Estimates, from a fitted model

Columns: ML-estimated band-gap energy [eV]; ML-estimated melting point [K]; ML-estimated bulk modulus [GPa]
La0.1Eu0.9Sb4HO12: 3.1, 1500, 131
Li1 Lu7 Se11 (Cmce): 2.0, 1800, 60
Ca<sub>0.9</sub>Ni<sub>0.1</sub>Cl<sub>2</sub> (Pnnm): 4.8, 1000, 26.8
Ba<sub>2</sub>P<sub>2</sub>Te<sub>0.8</sub>S<sub>0.2</sub>O<sub>9</sub>: 4.5, 1400, 58
CsCeCdSe<sub>2.4</sub>S<sub>0.6</sub>: 2.4, 1400, 25.6
Br2 Cs2 F5 H3 O5: 4.7, 430, 13.2
I2 O4 Pb3 Si1: 3.2, 1000, 32.0
Tl3Ga3Ge7S20: 2.7, 950, 27.1